Properties predicted by machine learning for real and hypothetical materials

Compound	Space group	Case	Functional	Remark	Result
rutile-type GeO₂(110) covered by Ga(010)	-	-	ML-r²SCAN+rVV10	this method failed a lab check	work of separation W_sep 1.31 J/m^2
CaYMo2O8	I-4	-	ML-r²SCAN+U	-	hole mass 6.9 m_e
MoW on an a-Al₂O₃ substrate, with 7 O/nm² at the interface	-	-	ML-r²SCAN	a learned potential made the glass	rigid work of separation 1.86 J/m^2
MoCoZn₂O₆(001)	C2/c	from the bulk band edges	ML-r²SCAN+U	-	ionisation energy 6.40 eV
Mg2MnPd6	P42/mnm	-	ML-r²SCAN	-	formation enthalpy -0.54 eV/atom
a-(Al₂O₃)₀.₃₄₂(HfO₂)₀.₅₇₇(SiO₂)₀.₀₈₁	-	-	ML-r²SCAN+rVV10	a learned potential made the glass	dens. 6.29 g/cc
Cu₈La₂B	P2₁	-	ML-r²SCAN	-	bulk modulus B0 102 GPa
a-(HfO₂)₀.₈₃(P₂O₅)₀.₁₇	-	-	ML-r²SCAN+rVV10	a learned potential made the glass	energy of formation -3.35 eV/atom